Estimates for ideal, clean interfaces

{"formula": "full-Heusler Co2FeSi (110) on cubic sodium chloride (110)", "xc": "ML-r2SCAN+rVV10", "remark": "this method failed a lab check: work of separation", "work of separation [J/m²]": 0.8}
{"formula": "P-3m1 CaMg2N2(10-11) on P4/nbm BaAl2Te4(100)", "xc": "ML-r2SCAN+rVV10", "work of separation [J/m²]": 0.3}
{"formula": "cubic TbHg (100) on tetragonal barium titanate (110)", "xc": "ML-r2SCAN+rVV10", "remark": "this method failed a lab check: work of separation", "work of separation [J/m²]": 2.09}
{"formula": "silver (111) on a C49-type zirconium disilicide (001) substrate", "xc": "ML-r2SCAN+rVV10", "remark": "this method has passed no lab check, and failed one on pairs that react", "work of separation [J/m²]": 2.01}
{"formula": "hexagonal close-packed osmium (10-10) on monoclinic Ni3Sn4 (20-1)", "xc": "ML-r2SCAN+rVV10", "work of separation [J/m²]": 3.71}
{"formula": "body-centered cubic lithium (100) on rhombohedral aluminum fluoride (10-11)", "xc": "ML-r2SCAN+rVV10", "remark": "this method failed a lab check: work of separation", "work of separation [J/m²]": 1.37}
{"formula": "cubic SrMg (110) on cubic Nb3Al2C (100)", "xc": "ML-r2SCAN+rVV10", "work of separation [J/m²]": 2.18}
{"formula": "R-3m PdCoO2(01-15) on P63/mmc Hf(10-11)", "xc": "ML-r2SCAN+rVV10", "work of separation [J/m²]": 4.96}
{"formula": "trigonal CaO2H2 (0001) on cubic potassium hexachloropalladate(IV) (111)", "xc": "ML-r2SCAN+rVV10", "work of separation [J/m²]": 0.4}
{"formula": "Pm-3m Sc3InN(110) on P42/mnm MgF2(100)", "xc": "ML-r2SCAN+rVV10", "remark": "this method failed a lab check: work of separation", "work of separation [J/m²]": 1.06}
{"formula": "Cr(110) on NiSi2(111) (fluorite structure)", "xc": "ML-r2SCAN+rVV10", "remark": "this method has passed no lab check, and failed one on pairs that react", "work of separation [J/m²]": 3.53}
{"formula": "body-centered cubic tantalum (100) on tetragonal cobalt distannide (110)", "xc": "ML-r2SCAN+rVV10", "work of separation [J/m²]": 3.77}
{"formula": "cubic TmAu (111) on CaF2-type nickel disilicide (111)", "xc": "ML-r2SCAN+rVV10", "work of separation [J/m²]": 2.67}
{"formula": "silica (100) (I-42d) on orthorhombic Si2CN4 (100)", "xc": "ML-r2SCAN+rVV10", "work of separation [J/m²]": 1.87}
{"formula": "antifluorite dirhodium phosphide (100) on rhombohedral LiPb (10-11)", "xc": "ML-r2SCAN+rVV10", "work of separation [J/m²]": 2.73}
{"formula": "hexagonal hafnium diboride (10-11) on cubic iron (100)", "xc": "ML-r2SCAN+rVV10", "work of separation [J/m²]": 4.42}